{"formula": "CaPdF4", "sg": "I4/mcm", "xc": "ML-r²SCAN", "electron effective mass [electron masses]": 2.7}
{"formula": "AgSnON", "sg": "Pmc21", "case": "(010) surface", "xc": "ML-r²SCAN", "ionization energy [eV]": 5.7}
{"formula": "amorphous Ti47Nb29Bi24 oxide", "xc": "ML-r2SCAN+rVV10", "remark": "a learned potential made the glass", "density [g/cm³]": 5.5}
{"formula": "Y2MgCr2Cu4Au6", "sg": "Pm", "xc": "ML-r²SCAN", "shear modulus [GPa]": 37}
{"formula": "ML WSSe (S side down) contacted by PdTe2", "xc": "ML-r2SCAN+rVV10", "unrelaxed work of separation [J/m²]": 0.3}
{"formula": "Nd6TiCu2Ir2O8", "sg": "R3m", "xc": "ML-r²SCAN", "plasma frequency [eV]": 2.0}
{"formula": "K3AgMo2O8", "sg": "P-3m1", "case": "neutral vacant oxygen site, O-rich growth conditions", "xc": "ML-r²SCAN", "formation energy [eV]": 4.4}
{"formula": "AlAs0.0625P0.9375/GaAs heterostructure, coherently strained to (001)-oriented Al0.625Ga0.375P", "xc": "ML-HSE06 + SOC", "remark": "this method failed a lab check", "electron barrier from the first layer into the second [eV]": 0.5}
{"formula": "Rb3SbO4", "sg": "P21", "xc": "ML-HSE06", "electronic permittivity": 2.6}
{"formula": "Mg3ZnCdTe5", "sg": "P-4m2", "xc": "ML-r2SCAN+rVV10", "mean lattice thermal conductivity with one isotope of each element at 300 K by the Boltzmann equation in r2SCAN [W/(m K)]": 6}
{"formula": "Cs4TeCl2", "sg": "I4/mmm", "xc": "ML-r²SCAN", "electronic permittivity by r2SCAN": 2.9}
{"formula": "ZnCdS2", "sg": "R3m", "xc": "ML-r²SCAN", "electronic permittivity": 5.5}
{"formula": "Ba3Zr2TiO9", "sg": "P2_1/c", "xc": "ML-HSE06", "electronic permittivity": 4.6}
{"formula": "Cs2H2P2O6·2H2O", "sg": "P2_1/c", "xc": "ML-r²SCAN", "electron effective mass [electron masses]": 0.8}
{"formula": "ML GaTe contacted by Tl(0001)", "xc": "ML-r2SCAN+rVV10", "unrelaxed work of separation [J/m²]": 0.4}
{"formula": "cubic Li3NbO4(100) on orthorhombic Sr2In2O5(100), coincidence cell 2", "xc": "ML-r2SCAN+rVV10 with HSE06 band edges", "valence offset (film less substrate) [eV]": -2.2}
{"formula": "ML MoTe2 contacted by TiSe2", "xc": "ML-r2SCAN+rVV10 with HSE06 band edges", "remark": "this method failed a lab check", "electron barrier [eV]": 1.4}
{"formula": "Ba3Al3N5", "sg": "C2/c", "xc": "ML-HSE06", "predicted band gap [eV]": 2.9}
{"formula": "Li3Hg3Be3Al2BTe12", "sg": "I-4", "case": "hydrogen at an interstitial site", "xc": "an ML model of the study of a defect (r2SCAN, against HSE06's band edges)", "remark": "further charges may be stable", "defect's formation energy in mid-gap, under the growth that favours it [eV]": 1.7}
{"formula": "ZnInF4", "sg": "P1", "xc": "ML-r²SCAN", "predicted band gap [eV]": 2.7}
{"formula": "Ga16Te21S3", "sg": "I4_1/amd", "xc": "ML-HSE06", "predicted band gap [eV]": 1.2}
{"formula": "MgCO3", "sg": "R-3c", "case": "fluorine at the oxygen position, under the most favorable growth conditions for the defect", "xc": "ML-r2SCAN with HSE06 band edges", "remark": "further charges may be stable", "formation energy with Fermi level in mid gap [eV]": 2.6}
{"formula": "Cd0.125Mg0.875Se0.875Te0.125/In0.5Al0.5As0.4375Sb0.5625 on InP0.75Sb0.25(001)", "xc": "ML-HSE06 + SOC", "remark": "this method failed a lab check", "electron barrier from the first layer into the second [eV]": -0.1}
{"formula": "Li5ReO6", "sg": "C2/m", "case": "tungsten at the rhenium position, under the most favorable growth conditions for the defect", "xc": "ML-r2SCAN with HSE06 band edges", "remark": "further charges may be stable", "formation energy with Fermi level in mid gap [eV]": 0.4}